ML-r²SCAN gives BaNiAl3 (Pnma) a visible light transmittance of a 10 nm film of 25 %. ML-r²SCAN gives SrZn2Ru2 (I4/mmm) a visible light transmittance of a 10 nm film of 18 %.